According to ML-r²SCAN, ScGa<sub>2</sub> intermetallic in #65 has a reflectance (550 nm) of 59.8 %.
According to ML-r²SCAN, RhW intermetallic in #51 has a reflectance (550 nm) of 56.9 %.
According to ML-r²SCAN, Sr2Mg in P-62m has a reflectance (550 nm) of 64.6 %.
At the ML-r²SCAN level, Si<sub>3</sub>Mo<sub>2</sub>Mn in #118 shows a reflectance (550 nm) of 50.1 %.
According to ML-r²SCAN, Sc4ZrIr5 in P4/mmm has a reflectance (550 nm) of 50.6 %.
According to ML-r²SCAN, SrPtZn<sub>11</sub> intermetallic in #12 has a reflectance (550 nm) of 68.5 %.
At the ML-r²SCAN level, Ba<sub>2</sub>B<sub>3</sub>Rh<sub>4</sub>Sn in #115 shows a reflectance (550 nm) of 43.5 %.
At the ML-r²SCAN level, Rh<sub>2</sub>ZnSn<sub>2</sub> intermetallic in #127 shows a reflectance (550 nm) of 48.3 %.
At the ML-r²SCAN level, La<sub>6</sub>Hf<sub>6</sub>Ag<sub>6</sub>GeP<sub>2</sub>S<sub>6</sub> in #12 shows a reflectance (550 nm) of 39.2 %.
At the ML-r²SCAN level, CaZnPt<sub>2</sub>Ba intermetallic in #119 shows a reflectance (550 nm) of 41.4 %.
According to ML-r²SCAN, BaAgZn2In in R3m has a reflectance (550 nm) of 59.2 %.
At the ML-r²SCAN level, Rh<sub>2</sub>ZnRu intermetallic in #123 shows a reflectance (550 nm) of 72.5 %.